Surrogate-model predictions

antimony(0001)–Ti-terminated Ti₂AlC(0001) (211 MAX structure) interface; estimated r2SCAN+rVV10 (remark: this method has passed no lab check, and failed one on pairs that react); interfacial work of separation 2.3 J m⁻²
Pnma Ni2Ge(001) on P63/mmc Zr(10-11); estimated r2SCAN+rVV10; interfacial work of separation 4.6 J m⁻²
Im-3m Nb(110) on P-3m1 ThCu2P2(0001); estimated r2SCAN+rVV10 (remark: this method failed a lab check: work of separation); interfacial work of separation 3 J m⁻²
P6222 TaGe2(10-10) on I4/mmm TiGa3(101); estimated r2SCAN+rVV10; interfacial work of separation 2.9 J m⁻²
Hf₅Te₄(100) [I4/m]/lanthanum aluminate (112̄0) [R3̄c] interface; estimated r2SCAN+rVV10 (remark: this method failed a lab check: work of separation); interfacial work of separation 0.8 J m⁻²
zinc gallium telluride (100) [I4̄]/zinc tin arsenide (100) [I4̄2d] interface; estimated r2SCAN+rVV10; interfacial work of separation 0.8 J m⁻²
silicon carbide (110) [F4̄3m]/yttrium tantalate (010) [P2/c] interface; estimated r2SCAN+rVV10; interfacial work of separation 1.6 J m⁻²
nickel(100) [Fm3̄m]/iron platinum (001) [P4/mmm] interface; estimated r2SCAN+rVV10; interfacial work of separation 4.4 J m⁻²
R-3 CrCl3(0001) on P-3m1 Ba5Nb4O15(0001); estimated r2SCAN+rVV10; interfacial work of separation 0.4 J m⁻²
I-42d CuInSe2(101) on P-3m1 MgBr2(0001); estimated r2SCAN+rVV10; interfacial work of separation 0.2 J m⁻²
Fm-3m K2SiF6(111) on Cmc21 Si2N2O(100); estimated r2SCAN+rVV10; interfacial work of separation 0.2 J m⁻²
tantalum nitride (101̄0) [P6̄2m]/hafnium ditelluride (0001) [P3̄m1] interface; estimated r2SCAN+rVV10; interfacial work of separation 1.4 J m⁻²
palladium(111)–nickel monosilicide (011) (MnP structure) interface; estimated r2SCAN+rVV10 (remark: this method has passed no lab check, and failed one on pairs that react); interfacial work of separation 4.1 J m⁻²
Pm-3m VTc(110) on Fm-3m AgBr(100); estimated r2SCAN+rVV10 (remark: this method failed a lab check: work of separation); interfacial work of separation 1.7 J m⁻²
vanadium dihydride (111) [Fm3̄m]/KLaO₂(101̄4) [R3̄m] interface; estimated r2SCAN+rVV10 (remark: this method failed a lab check: work of separation); interfacial work of separation 0.6 J m⁻²
Gd₃NbO₇(100) [Cmcm]/hafnium triselenide (101̄) [P2₁/m] interface; estimated r2SCAN+rVV10; interfacial work of separation 0.9 J m⁻²